Learned estimates of DFT results (not first-principles results)

Task: estimate the ML-DFT-r2SCAN result for ZnPdF6 in R-3 (remark: without LO-TO splitting).
Answer: top zone-centre optical mode 597 1/cm

Q: What does ML-DFT-r2SCAN give for CoLaSe in Pca21 (remark: without LO-TO splitting)?
A: The top zone-centre optical mode is 224 1/cm.

Task: estimate the ML-DFT-r2SCAN result for BaPd(SeO3)2 in C2/c (remark: without LO-TO splitting).
Answer: top zone-centre optical mode 838 1/cm

Q: What does ML-DFT-r2SCAN give for CrCoRhGe in R-3m (remark: without LO-TO splitting)?
A: The top zone-centre optical mode is 248 1/cm.

Task: estimate the ML-r²SCAN+rVV10 result for Al2TeSe2 in I41md (remark: without LO-TO splitting).
Answer: top zone-centre optical mode 426 1/cm

Task: estimate the ML-DFT-r2SCAN result for Ca10V3O12(AsO4)3F2 in P-6 (remark: without LO-TO splitting).
Answer: top zone-centre optical mode 940 1/cm

Task: estimate the ML-DFT-r2SCAN result for K2NaLiCd2O4 in R3 (remark: without LO-TO splitting).
Answer: top zone-centre optical mode 567 1/cm

Task: estimate the ML-DFT-r2SCAN result for La4SbN3 in P63/mmc (remark: without LO-TO splitting).
Answer: top zone-centre optical mode 450 1/cm

Q: What does ML-r²SCAN+U+rVV10 give for ZnInMoF6 in P312 (remark: without LO-TO splitting)?
A: The top zone-centre optical mode is 471 1/cm.

Q: What does ML-DFT-r2SCAN give for K2CdGeSe2S2 in Fmm2 (remark: without LO-TO splitting)?
A: The top zone-centre optical mode is 363 1/cm.

Q: What does ML-HSEsol give for CoTe in F-43m (remark: without LO-TO splitting)?
A: The top zone-centre optical mode is 194 1/cm.

Q: What does ML-DFT-r2SCAN give for Sc4CdNi4Pt3O16 in C2 (remark: without LO-TO splitting)?
A: The top zone-centre optical mode is 657 1/cm.